Estimated by a model fitted to DFT

Q: What does surrogate HSE06 hybrid DFT give for interstitial Cr next to interstitial Li in zinc-blende GaAs [F-43m]?
A: The Eb (Cr_i^0 + Li_i^+ -> (Cr_i-Li_i)^+, positive = bound) is 0.26 eV.

Q: What does ML-predicted HSE06 hybrid DFT give for the C_O–Hf_Y complex in bixbyite Y2O3 (remark: shallow levels aren't counted)?
A: The (2+/3+) charge transition level above the VBM is 2.65 eV.

Q: What does ML-HSE06 hybrid DFT give for the La_Al–Fe_i complex in α-Al2O3?
A: The Eb (La_Al^0 + Fe_i^+ -> (La_Al-Fe_i)^+, positive = bound) is 0.26 eV.

Q: What does ML-estimated HSE06 hybrid DFT give for the Mg_O–Ti_Mg complex in MgO?
A: The Eb (Mg_O^2+ + Ti_Mg^2+ -> (Mg_O-Ti_Mg)^4+, positive = bound) is -0.61 eV.

Task: estimate the ML-predicted HSE06 hybrid DFT result for the N_O–O_Si complex in low quartz (SiO2).
Answer: Eb (N_O^+ + O_Si^+ -> (N_O-O_Si)^2+, positive = bound) 2.31 eV

Q: What does estimated HSE06 hybrid DFT give for Zr on Ga's site next to interstitial Be in beta-Ga2O3 [C2/m]?
A: The Eb (Zr_Ga^+ + Be_i^0 -> (Zr_Ga-Be_i)^+, positive = bound) is 0.18 eV.

Q: What does ML-HSE06 hybrid DFT give for C on B's site next to Mn on B's site in BN [F-43m]?
A: The Eb (EF at the CBM, positive = bound) is 0.89 eV.

Task: estimate the surrogate r2SCAN meta-GGA result for nickel diffusing interstitially in orthorhombic YF3 [Pnma, No. 62] (q = +1).
Answer: migration barrier 1.24 eV

Q: What does ML-HSE06 hybrid DFT give for the As_O–Ti_La complex in A-La2O3?
A: The Eb (As_O^+ + Ti_La^+ -> (As_O-Ti_La)^2+, positive = bound) is 1.08 eV.

Task: estimate the ML-predicted HSE06 hybrid DFT result for the F_O–P_O complex in romarchite (SnO).
Answer: Eb (F_O^+ + P_O^- -> (F_O-P_O)^0, positive = bound) 0.36 eV

Q: What does ML-HSE06 hybrid DFT give for the V_Hf–N_i complex in monoclinic HfO2 (remark: shallow levels aren't counted)?
A: The (5−/3−) charge transition level above the VBM is 4.25 eV.

Task: estimate the ML-estimated r2SCAN meta-GGA result for tungsten diffusing interstitially in tetragonal ZrO2 [P42/nmc, No. 137] (q = +3).
Answer: migration barrier 2.02 eV

Q: What does ML-r2SCAN meta-GGA give for oxygen-vacancy-assisted migration of oxygen-site arsenic in anatase TiO2 [I41/amd, No. 141] (q = -1)?
A: The migration barrier is 2.84 eV.

Task: estimate the estimated HSE06 hybrid DFT result for the Ca_Ge–Si_O complex in alpha-quartz GeO2 [P3121, No. 152] (remark: shallow levels aren't counted).
Answer: (+/2+) charge transition level above the VBM 3.12 eV

Task: estimate the ML-estimated HSE06 hybrid DFT result for the Ca_In–F_O complex in bixbyite In2O3 [Ia-3, No. 206].
Answer: Eb (Ca_In^- + F_O^+ -> (Ca_In-F_O)^0, positive = bound) 0.73 eV

Q: What does estimated HSE06 hybrid DFT give for the B_Mo–Na_Mo complex in 2H-MoS2 [P63/mmc, No. 194] (remark: shallow levels aren't counted)?
A: The (4−/3−) charge transition level above the VBM is 1.42 eV.